Machine-learning estimates, not calculations

Within estimated DFT-HSE06, a complex of a Cl interstitial and Al-site Hf in corundum (aluminum oxide) is found to have a pairing energy for Fermi energy at mid-gap (positive = bound) of 0.97 eV.
Within ML-predicted DFT-HSE06, a complex of a N vacancy and Ga-site W in gallium nitride is found to have a pairing energy for W(Ga)⁰ + V(N)⁺¹ → (W(Ga)-V(N))⁺¹ (positive = bound) of 1.51 eV.
Within ML-estimated DFT-HSE06, a complex of a Li interstitial and C-site In in beta-silicon carbide is found to have a pairing energy for In(C)⁻¹ + Li(i)⁺¹ → (In(C)-Li(i))⁰ (positive = bound) of 1.01 eV.
Within surrogate DFT-HSE06, interstitial Si diffusion in monoclinic hafnia (charge state -2) is found to have a migration barrier of 1.93 eV.